{"formula": "Ag₂SnGeS₄", "sg": "Pmn2₁", "case": "Y_Sn center, optimal growth conditions for forming the defect", "xc": "ML-r2SCAN with HSE06 band edges", "remark": "further charges may be stable", "formation energy with the Fermi level at midgap [eV]": 1.3}
{"formula": "Zn₂Sn₂AsP₃", "sg": "C2", "case": "V_P center", "xc": "ML-hybrid DFT (HSE06)", "remark": "further charges may be stable", "transition level ε(+/0) measured from the VBM [eV]": 0.6}
{"formula": "AuGaAl₅", "sg": "P4/mmm", "xc": "ML-DFT (r2SCAN)", "modulus of rigidity [GPa]": 22}
{"formula": "Si₁₋ₓGeₓ (x = 0.4375)/ZnS₀.₅₆₂₅Se₀.₁₈₇₅Te₀.₂₅ grown on GaAs(110)", "xc": "ML-HSE06 + spin-orbit coupling", "remark": "this method failed a lab check", "CBO (second layer relative to the first layer) [eV]": 0.2}